# Values estimated by a neural network for known or invented materials (not calculations)

cubic HoIn (Pm-3m, #221)
functional: ML-r²SCAN
elastic constant (C12): 62 GPa

cubic Ba2CaSeO6 (Fm-3m, #225)
functional: ML-r²SCAN
cohesive energy: 4.97 eV/atom

Gd5H8O4 (C2/c)
functional: ML-r2SCAN+rVV10 shifted to the HSE06 gap
direct absorption at 589 nm: 0.9 per μm

rhombohedral NaLiSr2F6 (R3, #146)
functional: ML-r2SCAN+rVV10 shifted to the HSE06 gap
estimated onset above band gap: 0.107 eV

orthorhombic CaTcSnO4 (Imma, #74)
functional: ML-r2SCAN+U
electron mass (along c): 0.63 m_e

orthorhombic Ca2SnO4 (Imma, #74)
functional: ML-r²SCAN
estimated gap slope with log volume: -4.63 eV

tetragonal CaRu2Rh (P4/nmm, #129)
functional: ML-r²SCAN
interband ε2 (1.5 eV): 40.9

orthorhombic CaScAgTe2S (Cmcm, #63)
functional: ML-r2SCAN+rVV10 and r2SCAN
hole polaron binding: 25.1 meV